In0.1875Al0.125Ga0.6875As/In0.25Ga0.75As0.3125P0.6875 on GaAs(001) by ML-HSE06+SOC (remark: this method failed a lab check) -> valence band lineup (In0.1875Al0.125Ga0.6875As measured from In0.25Ga0.75As0.3125P0.6875) 0.28 eV
InGaAs (81.25% In)/In0.625Al0.375As0.875Sb0.125 heterojunction on a (001) InP substrate by ML-HSE06+SOC (remark: this method failed a lab check) -> valence band lineup (In0.8125Ga0.1875As measured from In0.625Al0.375As0.875Sb0.125) 0.04 eV